Machine-learning estimates, not calculations

{"formula": "C2/c Al2Ge2O7(110) on I41/a CaWO4(101)", "xc": "estimated r²SCAN+rVV10", "work of interfacial separation [J m-2]": 1}
{"formula": "Au(111) (Fm3̄m) on GeO₂(011̄1) (P3₁21)", "xc": "estimated r²SCAN+rVV10", "remark": "this method failed a lab check: work of separation", "work of interfacial separation [J m-2]": 1.28}
{"formula": "R-3m Sb(0001) on R-3c Ga2O3(01-12)", "xc": "estimated r²SCAN+rVV10", "remark": "this method failed a lab check: work of separation", "work of interfacial separation [J m-2]": 0.51}
{"formula": "Pm-3m LaPd3(110) on P21/c Co2Al9(001)", "xc": "estimated r²SCAN+rVV10", "work of interfacial separation [J m-2]": 3.64}
{"formula": "MgPd(100) (Pm3̄m) on In₂Si₂O₇(010) (C2/m)", "xc": "estimated r²SCAN+rVV10", "remark": "this method failed a lab check: work of separation", "work of interfacial separation [J m-2]": 2.51}
{"formula": "Pm-3n Mo3Ga(110) on Fd-3m Si(110)", "xc": "estimated r²SCAN+rVV10", "remark": "this method failed a lab check: work of separation", "work of interfacial separation [J m-2]": 3.94}
{"formula": "Im-3m Na(100) on P-62m CaAgP(10-10)", "xc": "estimated r²SCAN+rVV10", "remark": "this method failed a lab check: work of separation", "work of interfacial separation [J m-2]": 1.17}
{"formula": "W(100) (Im3̄m) on Dy₂O₂Te(101) (I4/mmm)", "xc": "estimated r²SCAN+rVV10", "remark": "this method failed a lab check: work of separation", "work of interfacial separation [J m-2]": 2.1}
{"formula": "YSi(111) (CrB type) with a CuZn(110) overlayer", "xc": "estimated r²SCAN+rVV10", "remark": "this method has passed no lab check, and failed one on pairs that react", "work of separation (WoS) [J m-2]": 2.11}
{"formula": "R3m RbIO3(11-20) on Fd-3m MgAl2O4(110)", "xc": "estimated r²SCAN+rVV10", "work of interfacial separation [J m-2]": 1.02}
{"formula": "LaMg₃(100) (Fm3̄m) on HfMo₂(100) (Fd3̄m)", "xc": "estimated r²SCAN+rVV10", "work of interfacial separation [J m-2]": 3.47}
{"formula": "CaPtO₃(110) (Cmcm) on InNbO₄(110) (P2/c)", "xc": "estimated r²SCAN+rVV10", "work of interfacial separation [J m-2]": 2.8}